Estimates from a network trained on simulations for known or invented materials (not simulated directly):

Q: What does ML-RPBE give for the HgBe$_2$S$_3$ (010) surface (Fdd2)?
A: The DFT-RPBE adsorption energy E$_{ads}$ of H is 1.09 eV.

Q: What does ML-r2SCAN give for the palladium–silicon anti-site defect pair in palladium monosilicide (PdSi) (Pnma) (charge: 0)?
A: The ΔE for site exchange of a nearby atom pair is 1.85 eV.

Q: What does ML-r2SCAN and PBEsol+U give for Ca4Sb2Te (I-42d)?
A: The static dielectric constant is 18.4.

Q: What does ML-r2SCAN give for the (211) surface of ZnSiBi2 (I-42d)?
A: The E$_{surf}$ is 0.48 J m⁻².

Q: What does ML-r2SCAN give for a-Al$_{0.47}$Zr$_{0.4}$Si$_{0.13}$O$_x$ (remark: a learned potential made the glass)?
A: The static dielectric constant is 13.2.

Task: estimate the ML-r2SCAN result for the Li$_6$Lu$_3$Sc$_3$Ti$_2$Se$_{16}$ (110) surface (C2).
Answer: E$_{surf}$ 0.45 J m⁻²

Task: estimate the ML-r2SCAN result for Mo with Zr in solid solution (750 K).
Answer: free energy of grain boundary segregation -0.60 eV

Q: What does ML-HSE06 give for Li$_3$CoFeS$_4$ (C2/m)?
A: The ion-clamped dielectric constant is 5.40.